At the ML-r2SCAN+U level, Ba2Pr2Bi3SbO10 (space group Pmm2) shows a longitudinal speed of sound of 4.12 km/s. According to ML-r2SCAN+U, FeP2S7 (space group P21) has a longitudinal speed of sound of 3.80 km/s.